* SrLa14Mg (P4/mmm, #123): ML-DFT (r2SCAN) wavelength of the dip in R(λ) 580 nm
* La2Nb2N3 (C2/m, #12): ML-DFT (r2SCAN) wavelength of the dip in R(λ) 555 nm
* HfFe3As4Rh6 (Fm-3m): ML-DFT (r2SCAN) wavelength of the dip in R(λ) 556 nm
* MgTiOs2 (Pm, #6): ML-DFT (r2SCAN) wavelength of the dip in R(λ) 533 nm
* TaV4W5 (P3, #143): ML-DFT (r2SCAN) wavelength of the dip in R(λ) 434 nm
* La3IrPt2Ga3 (P-62m): ML-DFT (r2SCAN) wavelength of the dip in R(λ) 465 nm
* Al7Zn49Sb7Ir (R3): ML-DFT (r2SCAN) wavelength of the dip in R(λ) 594 nm
* Au2ZnGa2 (P63/mmc, #194): ML-DFT (r2SCAN) wavelength of the dip in R(λ) 568 nm
* Sr4La3Zn3Ga2 (Cmcm, #63): ML-DFT (r2SCAN) wavelength of the dip in R(λ) 589 nm
* Zr2Ti2Al (I4/mmm): ML-DFT (r2SCAN) wavelength of the dip in R(λ) 439 nm
* BaPt4Cu (P-6m2): ML-DFT (r2SCAN) wavelength of the dip in R(λ) 531 nm
* MgNbZn2 (P4/mmm, #123): ML-DFT (r2SCAN) wavelength of the dip in R(λ) 564 nm
* Nb2Bi (P3m1, #156): ML-r2SCAN+rVV10 wavelength of the dip in R(λ) 488 nm
* NbNi3Te2 (P3m1): ML-DFT (r2SCAN) wavelength of the dip in R(λ) 555 nm
* Li4C4Bi (P-3m1, #164): ML-DFT (r2SCAN) wavelength of the dip in R(λ) 471 nm
* Mn2Ge4B3 (P4/mmm, #123): ML-DFT (r2SCAN) wavelength of the dip in R(λ) 479 nm
* CaIn4Rh5 (Pmma, #51): ML-DFT (r2SCAN) wavelength of the dip in R(λ) 485 nm
* Cu3Te2S (Imm2, #44): ML-DFT (r2SCAN) wavelength of the dip in R(λ) 444 nm
* Zr2NbFe2SiSe5 (Amm2, #38): ML-DFT (r2SCAN) wavelength of the dip in R(λ) 505 nm
* Mg10Cu2Ni3Te3N7 (Cmm2): ML-r2SCAN+rVV10 wavelength of the dip in R(λ) 591 nm
* Sc2InTe (R-3m): ML-DFT (r2SCAN) wavelength of the dip in R(λ) 482 nm
* BaCoMo8Au3 (P4/mmm): ML-DFT (r2SCAN) wavelength of the dip in R(λ) 498 nm
* Sc2MoNb2 (P-3m1): ML-DFT (r2SCAN) wavelength of the dip in R(λ) 470 nm
* Y4BiSe2S (Imma, #74): ML-r2SCAN+rVV10 wavelength of the dip in R(λ) 519 nm